Estimates from a network trained on simulations for real and hypothetical materials (not first-principles results).

[ML-DFT-r2SCAN] rhombohedral Mn₂InCr₃S₈ (#166): Debye temperature T_D = 375 K
[ML-DFT-r2SCAN] tetragonal YNiIrB₂C (#119): Debye temperature T_D = 479 K
[ML-DFT-r2SCAN] SrTlAs (I41md): Debye temperature T_D = 184 K
[ML-DFT-r2SCAN] cubic GaC₆₄ (#215): Debye temperature T_D = 1036 K
[ML-DFT-r2SCAN] tetragonal Sr₄BaZn (#123): Debye temperature T_D = 150 K
[ML-r2SCAN+rVV10] orthorhombic H₃₄N₃Cl₂O₁₆F (#21): Debye temperature T_D = 383 K
[ML-DFT-r2SCAN] orthorhombic MnZn₅Al₆ (#71): Debye temperature T_D = 390 K
[ML-DFT-r2SCAN] Pd2PtSb4 (C2/m): Debye temperature T_D = 239 K
[ML-DFT-r2SCAN] cubic Ca₃HgO (#221): Debye temperature T_D = 296 K
[ML-r2SCAN+rVV10] Rb3SmP2O8 (P21): Debye temperature T_D = 319 K
[ML-r2SCAN+rVV10] GaSe3 (P21/m): Debye temperature T_D = 176 K
[ML-DFT-r2SCAN] monoclinic Cr₄LaSe₇ (#8): Debye temperature T_D = 283 K
[ML-DFT-r2SCAN] monoclinic BaCrSO₆ (#5): Debye temperature T_D = 395 K
[ML-DFT-r2SCAN] tetragonal Nb₂Co (#139): Debye temperature T_D = 370 K
[ML-DFT-r2SCAN] monoclinic Tm₂CoSn₂ (#12): Debye temperature T_D = 259 K
[ML-r2SCAN+rVV10] CsTlCuVTe4 (Cc): Debye temperature T_D = 116 K
[ML-DFT-r2SCAN] orthorhombic SrLaNi₂Ge₄ (#38): Debye temperature T_D = 335 K
[ML-DFT-r2SCAN] hexagonal NdAgSn (#186): Debye temperature T_D = 258 K
[ML-DFT-r2SCAN] monoclinic Ir₃Ga (#12): Debye temperature T_D = 363 K
[ML-DFT-r2SCAN] monoclinic Ca₂LaRhO₆ (#14): Debye temperature T_D = 428 K
[ML-DFT-r2SCAN] tetragonal Zr₂TiCo₆Sn₂Ge (#139): Debye temperature T_D = 436 K
[ML-DFT-r2SCAN] hexagonal Ti₃Rh₂CuGaAl₂ (#187): Debye temperature T_D = 464 K
[ML-DFT-r2SCAN] orthorhombic NbNiRuPt (#47): Debye temperature T_D = 441 K
[ML-DFT-r2SCAN] rhombohedral Be₁₆TlB₃N₄O₁₆ (#146): Debye temperature T_D = 910 K
[ML-DFT-r2SCAN] tetragonal Ru₂GaAs (#123): Debye temperature T_D = 372 K
[ML-DFT-r2SCAN] tetragonal Sr₂PtBiN (#123): Debye temperature T_D = 231 K
[ML-DFT-r2SCAN] cubic ScCo₁₀B₃ (#225): Debye temperature T_D = 513 K
[ML-DFT-r2SCAN] orthorhombic Y₂CoPdGe₄ (#38): Debye temperature T_D = 293 K
[ML-DFT-r2SCAN] orthorhombic Ca₃Zn₂Al₇ (#65): Debye temperature T_D = 444 K
[ML-DFT-r2SCAN] Nb2Os3B2 (C2/m): Debye temperature T_D = 469 K
[ML-r2SCAN+U] cubic AuOsO₃ (#221): Debye temperature T_D = 392 K
[ML-DFT-r2SCAN] tetragonal V₃Zr₂Pt (#123): Debye temperature T_D = 332 K